According to ML-r²SCAN+SOC, CsRb3Al3H8CN20 (P-1) has a valence spin splitting coefficient α of 0.0000 eV Å.